At the ML-r²SCAN shifted to the HSE06 gap level, monoclinic Ag6Ga4O10Sr3 (Cc) shows a refractive index at long wavelengths of 2.33.
According to ML-r²SCAN shifted to the HSE06 gap, BaAg2SiSe4 (I222) has a refractive index at long wavelengths of 2.54.
At the ML-r²SCAN+rVV10 shifted to the HSE06 gap level, monoclinic Al2Br8Sr (C2/c) shows a refractive index at long wavelengths of 1.76.
According to ML-r²SCAN shifted to the HSE06 gap + SOC, K3Fe2BiO6 (C2/m) has a refractive index at long wavelengths of 2.11.